Surrogate-model predictions

Crystal  Functional  Remark  Work of separation [J/m^2]
cubic LaCd(100) on an A15 Cr3Si(100) substrate  ML-predicted r2SCAN+rVV10  -  2.95
orthorhombic TiSi(110) on a cubic ScS(100) substrate  ML-predicted r2SCAN+rVV10  -  1.28
6H SiC(0001)A on a trigonal HfS2(0001) substrate  ML-predicted r2SCAN+rVV10  -  0.68
tetragonal MnIr(110) on a cubic V3Sb(111) substrate  ML-predicted r2SCAN+rVV10  -  4.48
antifluorite Rh2P(100) on a cubic V3Sn(100) substrate  ML-predicted r2SCAN+rVV10  -  4.93
monoclinic TiS3(001) on a tetragonal KAlF4(001) substrate  ML-predicted r2SCAN+rVV10  -  0.14
tetragonal Zr5Te4(100) on a cubic LaN(100) substrate  ML-predicted r2SCAN+rVV10  this method failed a lab check: work of separation  0.46
Pnma TiB(001) on P63/mmc Dy(0001)  ML-predicted r2SCAN+rVV10  -  3.6
D019 Ti3Al(10-10) on a cubic HfO2(111) substrate  ML-predicted r2SCAN+rVV10  this method failed a lab check: work of separation  2.1
tetragonal CdGeAs2(101) on a monoclinic Ga2O3(100) substrate  ML-predicted r2SCAN+rVV10  -  0.35
body-centered cubic V(100) on a fcc Cu(110) substrate  ML-predicted r2SCAN+rVV10  -  3.53
orthorhombic Ir2Si(001) on an orthorhombic Ag3Sn(100) substrate  ML-predicted r2SCAN+rVV10  -  2.53
tetragonal TiAl3(112) on a hexagonal Mg(0001) substrate  ML-predicted r2SCAN+rVV10  -  1.81
MgCu2-type ScNi2(111) on a hexagonal Mg(0001) substrate  ML-predicted r2SCAN+rVV10  -  2.71
L12-ordered CuAu3(100) on a CuAu-type NbIr(101) substrate  ML-predicted r2SCAN+rVV10  -  3.55
trigonal SiO2(10-10) on an α-GaF3(01-12) substrate  ML-predicted r2SCAN+rVV10  -  3.13
cubic Ir(110) on a cubic V3Sb(100) substrate  ML-predicted r2SCAN+rVV10  -  5.63
L12 ThRh3(111) on a hexagonal NbSi2(0001) substrate  ML-predicted r2SCAN+rVV10  -  4.18
tetragonal TiAl(110) on a hexagonal VP(10-10) substrate  ML-predicted r2SCAN+rVV10  -  3.18
cubic CoSi2(111) on a cubic LaCd(110) substrate  ML-predicted r2SCAN+rVV10  -  2.71
rhombohedral Al2O3(0001) on a hexagonal YSF(0001) substrate  ML-predicted r2SCAN+rVV10  -  1.73
P63/mmc Ti(0001) on Pa-3 PdAs2(110)  ML-predicted r2SCAN+rVV10  -  3.63
Cu3Au-type NbIr3(100) on a trigonal La2O2Se(01-11) substrate  ML-predicted r2SCAN+rVV10  this method failed a lab check: work of separation  2.17
I4/mmm Gd2BiO2(001) on Pnma Ni2Si(001)  ML-predicted r2SCAN+rVV10  -  2.83
L12 ScRh3(110) on a monoclinic MoO2(10-1) substrate  ML-predicted r2SCAN+rVV10  -  2.36
hexagonal Nb2AlC(10-10) on a cubic MgPd(110) substrate  ML-predicted r2SCAN+rVV10  -  1.97
orthorhombic LaRh(010) on a hexagonal MoP(10-10) substrate  ML-predicted r2SCAN+rVV10  -  2.51
hexagonal TiB2(10-11) on a body-centered cubic Na(110) substrate  ML-predicted r2SCAN+rVV10  -  1.35
cubic GaP(111)A on a β-ZrMo2O8(20-1) substrate  ML-predicted r2SCAN+rVV10  -  1.07
cubic LaCd(111) on a trigonal CaMg2N2(0001) substrate  ML-predicted r2SCAN+rVV10  this method failed a lab check: work of separation  1.25
tetragonal BiOBr(001) on a matlockite-type NdOCl(001) substrate  ML-predicted r2SCAN+rVV10  -  0.53
cubic Li2Se(111) on a cubic Rb2O(111) substrate  ML-predicted r2SCAN+rVV10  -  0.59